Estimates, from a fitted model

# ML-estimated energy gap [electronvolts]; ML-estimated thermal conductivity κ [W/(m K)]; ML-estimated heat of formation [eV/atom]; ML-estimated incompressibility [GPa]; ML-estimated rigidity modulus [GPa]
Bi₁.₅Sb₀.₅Se₂.₂₃Te₀.₇₇ is 0.26 0.74 -0.25 44.2 20.4
Ga₀.₇As₀.₇Al₀.₃P₀.₃ is 2.1 9 -0.52 78 46.7
Te₀.₉S₀.₁ is 0.54 1.2 -0.01 20.0 14.9
Ag₆PtI₆O₂₀ is 2.4 0.57 -0.38 36.2 13.8
Cs3MgC2ClO6 is 6.0 0.9 -2.13 30.7 13.6
Cd₀.₉₄Co₀.₀₆S is 2.5 4.7 -0.74 61 18.2
Al₀.₉Ga₀.₁As₀.₇₁Sb₀.₂₉ is 1.7 11 -0.47 69 38.4
Ca₂Hg₀.₀₅Mg₀.₉₅CrO₆ is 1.9 3.0 -2.71 119 59
Cs₀.₆Se₀.₄Au₂As₂ is 0.9 4.3 -0.25 44.5 16.5
Sr₃S₃ClO₈ is 5.4 1.6 -2.39 53 25.1
H3SrSN3 is 3.3 1.9 -0.41 29.2 15.7
ZnH₂ is 4.6 5.0 0.04 23.2 15.6
Te₃PAu is 0.70 1.0 -0.04 22.3 11.4
B₆₆Sr is 1.3 48 -0.15 197 178
Cs₂NaLuI₆ is 4.2 0.45 -1.70 13.5 6.9
Sc₀.₃₃Ga₀.₆₇P is 1.4 7.5 -0.79 73 35.4